CdBeGe2As4 [I-4, tetragonal], N interstitial defect (N(i)) | an ML model of the study of a defect (r2SCAN, against HSE06's band edges) (remark: further charges may be stable) | ΔH_f of the defect at E_F = E_VBM + E_g/2 in its most favorable growth limit 3.7 eV
K4Mn4Fe3F22 [Pm], at 300 K | ML-r2SCAN+U+rVV10 | lattice thermal conductivity κ_l in the absence of isotopic disorder 0.9 W/m·K